Approximate values from a learned model (not simulated directly):

formula & space group & functional & result \\
\hline
EuCo12B6 & R-3m & ML-r2SCAN meta-GGA & plasma frequency 2.49 eV \\
AgMgIn2V3O12 & C2/c & ML-r2SCAN meta-GGA & hole effective mass mh* 12.8 m_0 \\